Estimated by a model fitted to DFT

NiGe (101) [Pnma] on LaBr3 (10-10) [P6_3/m] / estimated r²SCAN+rVV10 (remark: this method failed a lab check: work of separation) / work of interfacial separation 0.42 J/m²